Neural-network predictions for materials that may not exist (not first-principles results)

compound  space group  theory  predicted band gap [eV]
Lu24IrB7N32  P1  ML-DD-r²SCANH with spin-orbit coupling  1.44